Task: estimate the ML-DFT (r2SCAN) result for TiTaVCr3 (space group R3m, no. 160).
Answer: universal anisotropy index 0.09

Task: estimate the ML-DFT (r2SCAN) result for MgCr3Co2Pt2S6 (space group I41md, no. 109).
Answer: universal anisotropy index 0.3

Task: estimate the ML-r²SCAN+rVV10 result for In4S3 (space group Pnnm, no. 58).
Answer: universal anisotropy index 0.7

Task: estimate the ML-r²SCAN+rVV10 result for MgAu2S2 (space group Pna21, no. 33).
Answer: universal anisotropy index 1.7

Task: estimate the ML-DFT (r2SCAN) result for AgGe5Te6 (space group C2/m, no. 12).
Answer: universal anisotropy index 1.3

Q: What does ML-r²SCAN+rVV10 give for MgBeSe2 (space group I-42d, no. 122)?
A: The universal anisotropy index is 0.9.

Task: estimate the ML-DFT (r2SCAN) result for MnZrIrZn (space group P1, no. 1).
Answer: universal anisotropy index 1.4

Task: estimate the ML-DFT (r2SCAN) result for Ag12Sn2BrF21 (space group Cm, no. 8).
Answer: universal anisotropy index 2.0

Task: estimate the ML-r²SCAN+rVV10 result for CsBI4 (space group F-43m, no. 216).
Answer: universal anisotropy index 0.4

Q: What does ML-r²SCAN+rVV10 give for Zr6TiMn3Nb2Se24 (space group R-3m)?
A: The universal anisotropy index is 2.5.

Task: estimate the ML-r²SCAN+rVV10 result for Ru8H24Cl3N4O4Pd (space group C2).
Answer: universal anisotropy index 1.6

Q: What does ML-DFT (r2SCAN) give for RhTl(BO3)2 (space group R-3, no. 148)?
A: The universal anisotropy index is 1.1.

Task: estimate the ML-DFT (r2SCAN) result for Ag2TiAl (space group Pmm2, no. 25).
Answer: universal anisotropy index 1.6

Q: What does ML-r²SCAN+U give for Cu2Be5SiO8 (space group P2/m, no. 10)?
A: The universal anisotropy index is 1.0.

Task: estimate the ML-DFT (r2SCAN) result for Bi3Sb2Au5S5 (space group P1, no. 1).
Answer: universal anisotropy index 3

Task: estimate the ML-DFT (r2SCAN) result for LaGa2ZnAl (space group I-4m2).
Answer: universal anisotropy index 0.16